These calculated values have been blurred a little, so none is exact

- alpha-germanium, N–C defect pair (N_Ge–C_Ge): approximate HSE06 hybrid DFT binding energy E_b for C_Ge^{×} + N_Ge′ ⇌ (C_Ge–N_Ge)′ (energy cost of separating the pair) 0.34 eV
- monoclinic zirconium oxide (space group P2_1/c, #14), Y–C defect pair (Y_Zr–C_O): approximate HSE06 hybrid DFT (remark: C_O–Y_Zr(+5) may not be converged; C_O(+6) may not be converged) binding energy E_b for C_O^{••••••} + Y_Zr′ ⇌ (C_O–Y_Zr)^{•••••} (energy cost of separating the pair) 1.68 eV
- hexagonal tungsten disulphide (space group P6_3/mmc, #194), As_i migration, bulk 2H, q=-1: approximate r2SCAN meta-GGA (remark: In r2SCAN a form with the displaced host atom further from the guest, or the host further rearranged, lies up to 0.3 eV below the lowest compact form) E_mig within the (0 0 1) plane 0.25 eV
- cubic calcium fluoride (space group Fm-3m, #225), O-for-F substitution: approximate HSE06 hybrid DFT (remark: the host may rearrange around O_F(+2); the host may rearrange around O_F(+1)) trap level E_t − E_v (+2/+1) 0.89 eV